Surrogate-model predictions for possibly hypothetical materials:

Compound & Symmetry & System & Functional & Remark & Result \\
\hline
Mg4CuSn8 & Pmm2 & - & ML-DFT (r2SCAN) & - & plasma frequency 5.97 eV \\
MoPt₂Si₃/Si(110) metal-semiconductor junction & - & - & ML-r2SCAN with HSE06 band edges & this method failed a lab check & electron Schottky barrier 0.69 eV \\
AlGa₂Ag₃O₆ & C2/m & neutral vacant silver site, Ag-rich regime & ML-DFT (r2SCAN) & - & energy of formation 1.33 eV \\
YCdSbO & P4/nmm & - & ML-DFT (r2SCAN) & - & formation energy from the elements -1.86 eV/atom \\